Surrogate-model predictions

Q: What does surrogate r2SCAN+rVV10 give for the rhombohedral NiS(11$\bar{2}$0)/rhombohedral Ti$_5$Al$_2$C$_3$(0001) interface?
A: The work of separation is 4.3 J/m².

Q: What does surrogate r2SCAN+rVV10 give for Cmcm V2B3(010) on Pmmn TaNi3(001)?
A: The work of separation is 4.9 J/m².

Task: estimate the surrogate r2SCAN+rVV10 result for the hexagonal Nd(0001)/hexagonal WC(10$\bar{1}$0) interface.
Answer: work of separation 3.7 J/m²

Task: estimate the surrogate r2SCAN+rVV10 result for the orthorhombic Ir$_3$Si$_4$(100)/tetragonal TiAl$_3$(001) interface.
Answer: work of separation 3.6 J/m²

Task: estimate the surrogate r2SCAN+rVV10 result for the face-centered cubic Rh(100)/C15 PrPt$_2$(110) interface.
Answer: work of separation 4.2 J/m²

Q: What does surrogate r2SCAN+rVV10 give for the tetragonal MnAl(001)/tetragonal BaO$_2$(001) interface (remark: this method failed a lab check: work of separation)?
A: The work of separation is 4 J/m².

Task: estimate the surrogate r2SCAN+rVV10 result for the orthorhombic CuTe(001)/trigonal TiSe$_2$(0001) interface.
Answer: work of separation 0.3 J/m²

Q: What does surrogate r2SCAN+rVV10 give for the t-ZrO$_2$(101)/cubic BaF$_2$(111) interface?
A: The work of separation is 1.1 J/m².